# Surrogate-model predictions for known or invented materials (not simulated directly)

| Crystal | Symmetry | Case | Method | Remark | Result |
|---|---|---|---|---|---|
| YPaO₄ | I4₁/amd, no. 141 | N on the O site | an ML model of the study of a defect (r2SCAN, against HSE06's band edges) | further charges may be stable | defect's formation energy in mid-gap, under the growth that favours it 1.60 eV |
| AgAlO2 | C2/c | (001) surface | ML-r2SCAN | - | adsorption energy of F by r2SCAN 0.55 eV |
| Al | - | dilute Ge dopant | ML-r2SCAN | - | heat of solution from its element 0.68 eV |
| In solute in Cu at 450 K | - | - | ML-r2SCAN | - | free energy of segregation to grain boundaries -0.57 eV |
| I4/mmm Sr4P2O(101) on P63/mmc AgAlO2(11-20), fit 2 | - | - | ML-r2SCAN+rVV10 with HSE06 band edges | - | valence offset (film less substrate) 1.73 eV |
| BaNdAlPtO₆ | Pc, no. 7 | (001) face | ML-r2SCAN | - | surface energy 1.39 J/m² |
| a-BeCaS₂/GaN gate stack | - | - | ML-r2SCAN with hybrid band edges | a learned potential made the glass; this method failed a lab check | electron barrier 1.61 eV |
| junction between SrTi₀.₂₅Sn₀.₇₅O₃ and CaZrO₃ grown on YGa₀.₇₅Lu₀.₂₅O₃(001) | - | - | an ML model of a dielectric-dependent hybrid+SOC | this method failed a lab check | electron barrier from the first layer into the second 0.89 eV |
| CdS | F-43m | Na on Cd's site | ML-r2SCAN with HSE06 band edges | further charges may be stable | transition level above valence band (0/-1) 0.34 eV |
| amorphous Sn42In37W12Ga9 oxide | - | - | ML-r2SCAN+rVV10 | a learned potential made the glass | Young's modulus 108 GPa |
| Mo | - | dilute Mn dopant | ML-r2SCAN | - | heat of solution from its element 0.24 eV |
| Fm-3m Cu(100) on P4/mbm Ta3B2(100) | - | - | ML-r2SCAN+rVV10 | this method failed a lab check | work of separation 4.10 J/m² |